Surrogate-model predictions

ScNi<sub>2</sub>(111) (Fd-3m)/MoTe<sub>2</sub>(0001) (P6<sub>3</sub>/mmc) interface by ML-predicted r2SCAN+rVV10 (remark: this method failed a lab check: work of separation) -> work of separation 1.38 J/m2
Fd-3m Ge(100) on I4/mmm Ba2ZrO4(001) by ML-predicted r2SCAN+rVV10 -> work of separation 1.58 J/m2
Pm-3m YPt3(110) on Pm-3n Mo3Si(110) by ML-predicted r2SCAN+rVV10 -> work of separation 5.46 J/m2
SnSe (010) (Cmcm)/Tl2PtCl6 (100) by ML-predicted r2SCAN+rVV10 -> work of separation 0.29 J/m2
NiAl(110) (Pm-3m)/Lu<sub>2</sub>Ti<sub>2</sub>O<sub>7</sub>(110) (Fd-3m) interface by ML-predicted r2SCAN+rVV10 (remark: this method failed a lab check: work of separation) -> work of separation 0.91 J/m2
TaSi<sub>2</sub>(0001) (P6<sub>4</sub>22)/LiPd(0001) (P-6m2) interface by ML-predicted r2SCAN+rVV10 -> work of separation 3.79 J/m2
Fd-3m LuIr2(111) on Fm-3m Co(111) by ML-predicted r2SCAN+rVV10 -> work of separation 3.81 J/m2
K<sub>2</sub>MgH<sub>4</sub>(001) (I4/mmm)/Al<sub>5</sub>C<sub>3</sub>N(0001) (P6<sub>3</sub>/mmc) interface by ML-predicted r2SCAN+rVV10 -> work of separation 0.35 J/m2
Sc<sub>3</sub>InN(110) (Pm-3m)/WSi<sub>2</sub>(001) (I4/mmm) interface by ML-predicted r2SCAN+rVV10 -> work of separation 2.91 J/m2
C2/m Ni3Sn4(001) on Pm-3m RuAl(110) by ML-predicted r2SCAN+rVV10 -> work of separation 3.14 J/m2
Cu<sub>2</sub>O(111) (cuprite type) covered by W(110) by ML-predicted r2SCAN+rVV10 (remark: this method failed a lab check: a work of adhesion's change between two substrates) -> work of separation 3.21 J/m2
Sn(110) (I4<sub>1</sub>/amd)/WSi<sub>2</sub>(001) (I4/mmm) interface by ML-predicted r2SCAN+rVV10 -> work of separation 1.71 J/m2
LuMg(100) (Pm-3m)/CoAl(100) (Pm-3m) interface by ML-predicted r2SCAN+rVV10 -> work of separation 4.41 J/m2
MgO(110) (rock salt type) covered by CuAu(101) by ML-predicted r2SCAN+rVV10 (remark: this method failed a lab check: a work of adhesion's change between two substrates) -> work of separation 1.54 J/m2
Bi(0001) (R-3m)/Ir(110) (Fm-3m) interface by ML-predicted r2SCAN+rVV10 -> work of separation 2.66 J/m2
BaZrO<sub>3</sub>(100) (Pm-3m)/GaGeTe(0001) (R-3m) interface by ML-predicted r2SCAN+rVV10 -> work of separation 0.34 J/m2
Cr<sub>2</sub>AlC(0001) (P6<sub>3</sub>/mmc)/CaSnO<sub>3</sub>(100) (Pnma) interface by ML-predicted r2SCAN+rVV10 (remark: this method failed a lab check: work of separation) -> work of separation 3.15 J/m2
Pnma Pt2Ge3(100) on Pm-3m HoRh(110) by ML-predicted r2SCAN+rVV10 -> work of separation 3.06 J/m2
TiSi<sub>2</sub>(001) (Cmcm)/Ni<sub>2</sub>Si(101) (Pnma) interface by ML-predicted r2SCAN+rVV10 -> work of separation 3.49 J/m2
Pt<sub>2</sub>Si(101) (I4/mmm)/Hf<sub>2</sub>Te(001) (C2/m) interface by ML-predicted r2SCAN+rVV10 -> work of separation 1.99 J/m2
R-3m BaTiF6(01-12) on Cmcm Al2TiO5(010) by ML-predicted r2SCAN+rVV10 -> work of separation 0.81 J/m2
Ti<sub>2</sub>GaC(0001) (P6<sub>3</sub>/mmc)/CaCl<sub>2</sub>(100) (Pnnm) interface by ML-predicted r2SCAN+rVV10 (remark: this method failed a lab check: work of separation) -> work of separation 1.13 J/m2
Ir(111) (Fm-3m)/Mn<sub>3</sub>Ga(001) (I4/mmm) interface by ML-predicted r2SCAN+rVV10 -> work of separation 5.23 J/m2
CuAl(001) (C2/m)/Fe(100) (Im-3m) interface by ML-predicted r2SCAN+rVV10 -> work of separation 4.32 J/m2
UO<sub>3</sub>(100) (Pm-3m)/KMgF<sub>3</sub>(100) (Pm-3m) interface by ML-predicted r2SCAN+rVV10 -> work of separation 0.68 J/m2
TiTe<sub>2</sub>(0001) (P-3m1)/TbZn(100) (Pm-3m) interface by ML-predicted r2SCAN+rVV10 -> work of separation 1.9 J/m2
Nb<sub>2</sub>C(01−11) (anti-CdI2 type) covered by Bi(0001) by ML-predicted r2SCAN+rVV10 (remark: this method has passed no lab check, and failed one on pairs that react) -> work of separation 1.51 J/m2
YCo<sub>5</sub>(10-10) (P6/mmm)/LiCl(100) (Fm-3m) interface by ML-predicted r2SCAN+rVV10 (remark: this method failed a lab check: work of separation) -> work of separation 0.55 J/m2
BaO-terminated BaSnO<sub>3</sub>(001) (cubic perovskite type) covered by Zn(0001) by ML-predicted r2SCAN+rVV10 (remark: this method failed a lab check: a work of adhesion's change between two substrates) -> work of separation 0.86 J/m2
NbP(001) (I4<sub>1</sub>md)/CdSe(110) (F-43m) interface by ML-predicted r2SCAN+rVV10 (remark: this method failed a lab check: work of separation) -> work of separation 2.09 J/m2
P63/mmc Mo2GaC(0001) on Pnma NiSi(001) by ML-predicted r2SCAN+rVV10 -> work of separation 4.26 J/m2
V<sub>3</sub>B<sub>2</sub>(100) (P4/mbm)/Be(10-11) (P6<sub>3</sub>/mmc) interface by ML-predicted r2SCAN+rVV10 -> work of separation 4.54 J/m2